Neither calculated nor measured, every value below is a machine-learned model's estimate of what the named method would find. Some random noise has been added.

Based on estimated HSE06, the pair stabilization energy (energy saved by combining two neutral defects into a neutral complex) for the nearest-neighbour configuration of the Na interstitial and the W interstitial in SiGe (F-43m) is estimated at 0.9 eV.
The estimated r2SCAN value of the minimum segregation energy (interface minus semiconductor interior, at the most favourable site) for interstitial Sc at the junction of amorphous Sn0.6Zn0.4O1.6 and Si(001) (remark: an idealized interface; a learned potential made the glass) is -4.9 eV.
Property: binding energy; system: a single Pd atom replacing Ge and the Sr_Si substitutional defect side by side in SiGe, ordered as zinc blende (the real alloy is random) (remark: all defects neutral); estimated HSE06 value: about 2.0 eV.
As for the Cu_Si substitutional defect immediately neighbouring Cr at a site normally held by Si in Si, the complex binding energy (sum of the two neutral formation energies minus that of the neutral pair) with estimated HSE06 comes out at about 1.1 eV.
For a system consisting of Se on a host lattice site placed at the amorphous ZrO1.71N0.19-on-SiGe3(001) interface (remark: an idealized interface; a learned potential made the glass), the estimated r2SCAN interface segregation energy (referenced to the dopant inside the semiconductor, negative if the best interface site attracts it) is -2.7 eV.
What does estimated r2SCAN give for the bulk-to-interface segregation energy of Be at a site normally held by Si at the buried interface of RhSi (FeSi type)-covered SiGe(001) (remark: an idealized interface)? -1.5 eV.
